Compound & Space group & Case & Method & Remark & Result \\
\hline
NbV$_{2}$Ir$_{3}$ & P4/mmm, tetragonal & (201)-oriented surface & ML-r²SCAN & - & surface energy 2.73 J/m² \\
W$_{5}$CrP$_{12}$ & P-1, triclinic & (001)-oriented surface & ML-RPBE & - & adsorption energy of H by RPBE -0.21 eV \\
Si(110) with a Ta$_{2}$AlC overlayer & - & - & ML-r2SCAN with HSE06 band edges & this method failed a lab check & electron barrier 0.26 eV \\
double-layer TaCd$_{2}$Te$_{3}$ & - & - & ML-r2SCAN+rVV10 & this method failed a lab check & work of separation 0.323 J/m² \\
Ba(110) on an InTaO$_{4}$(010) (wolframite structure) substrate & - & - & ML-r2SCAN+rVV10 with HSE06 band edges & - & electron barrier 1.11 eV \\
Ga$_{2}$N & I-42d, tetragonal & - & ML-r²SCAN & - & bulk modulus 114 GPa \\
Bi$_{2}$Mn$_{4}$HfO$_{4}$S$_{5}$ & C222, orthorhombic & neutral V$_\text{O}$, O-rich & ML-r²SCAN & - & defect formation energy 4.80 eV \\
SnV$_{2}$O$_{7}$ & Pa-3, cubic & - & ML-HSE06 & - & electronic permittivity 3.28 \\
Fm-3m NbN(100) on F-43m AlP(100) & - & - & ML-r2SCAN+rVV10 with HSE06 band edges & this method failed a lab check & electron barrier 0.80 eV \\
Zn3Au2O6 & Cccm & (111) surface & ML-r²SCAN & - & ionization potential 6.13 eV \\
KYGeTe$_{3}$ & P2$_{1}$/m, monoclinic & - & ML-HSE06 & - & estimated band gap 1.38 eV \\
TiSe2 & P21/c & (101) surface & ML-r²SCAN & - & surface energy 0.23 J/m² \\
ScAl$_{3}$Ti$_{4}$O$_{12}$ & R3, rhombohedral & (01-15)-oriented surface & ML-r²SCAN & - & surface energy 1.53 J/m² \\
A15 Ta$_{3}$Pt & - & - & ML-r²SCAN & - & bulk modulus 246 GPa \\
AlP(001) with a NbIr overlayer & - & - & ML-r²SCAN & - & interface energy 0.93 J/m² \\
NdNiGe2 & Cmcm & (130) surface & ML-r²SCAN & - & work function 3.92 eV \\